Estimates, from a fitted model

compound | ML-estimated band gap [electron-volts]
Sr2Cd2Sb2O: 0.92
AlSnBO3F2: 4.63
Sr2NbGa0.9Co0.1O6: 2.83
SnZr0.05Si0.95F6: 5.97
LuOF: 7.20
TaAg3O4: 2.02
Sr1.9Ba0.1RhO4: 0.50
Cu3P4O12F2: 3.27
AgSiTe2: 1.47
CsO6Ti0.34W1.66: 3.32
Ba2ErInS5 (Cmc21): 2.93
CsZr0.37W1.63O6: 3.49
NaCaSb: 1.37
ScAg3NaS4: 1.77
NaInS1.83Se0.17: 2.84
ordered K0.5Rb0.5I: 5.71
GaSb0.1As0.9: 1.13
RbSmTe2: 2.21
ordered AgS1.5Se0.5: 1.85
B0.01K0.99Rb2ScF6: 9.56
AgIn0.89Sn0.11O2: 2.98
SrAl1.2Fe0.8O4: 2.80
RbNdZrSe4: 1.54
Ba2Te3P4CO19: 4.47
Ca3CuNbO6: 2.65
Cs2DyCu2.7Ag0.3Te4: 1.29
Er0.96Tb0.04Ni0.96Sb: 0.17
SnTe0.9Se0.1: 0.22
Sn3P4 (Fd-3m): 0.84
MgTl2Ag2Se5: 0.98
KEuSnS4: 1.51
Ge2Se3: 1.91